Machine-learning estimates, not calculations

Crystal & Space group & Case & Theory & Remark & Result \\
\hline
wurtzite aluminum nitride & - & Ta incorporated on the Al sublattice adjacent to Ca incorporated on the Al sublattice & ML-estimated DFT-HSE06 & shallow levels aren't counted & (+/0) CTL below the CBM 1.52 eV \\
sapphire (aluminum oxide) & - & Zn incorporated on the Al sublattice adjacent to B incorporated on the Al sublattice & estimated DFT-HSE06 & shallow levels aren't counted & (0/-) CTL below the CBM 6.65 eV \\
zinc-blende gallium(III) phosphide & F-43m, No. 216 & Zn incorporated on the Ga sublattice adjacent to Fe incorporated on the Ga sublattice & ML-DFT-HSE06 & shallow levels aren't counted & (-/2-) CTL below the CBM 0.99 eV \\
diamond cubic silicon & - & N interstitial defect adjacent to substitutional Pt & ML-DFT-HSE06 & shallow levels aren't counted & (0/-) CTL below the CBM 0.45 eV \\
boron nitride & F-43m, No. 216 & Li interstitial defect adjacent to Ca incorporated on the B sublattice & ML-DFT-HSE06 & shallow levels aren't counted & (+/0) CTL below the CBM 5.18 eV \\
α-quartz silicon dioxide & - & H interstitial defect adjacent to a Cr interstitial defect & surrogate DFT-HSE06 & shallow levels aren't counted & (2+/+) CTL below the CBM 5.65 eV \\
monoclinic hafnia & P2$_1$/c, No. 14 & native O interstitial adjacent to Ba incorporated on the Hf sublattice & surrogate DFT-HSE06 & shallow levels aren't counted & (2-/4-) CTL below the CBM 2.74 eV \\
β-silicon nitride & - & O incorporated on the N sublattice adjacent to Li incorporated on the Si sublattice & ML-predicted DFT-HSE06 & shallow levels aren't counted & (-/2-) CTL below the CBM 4.07 eV \\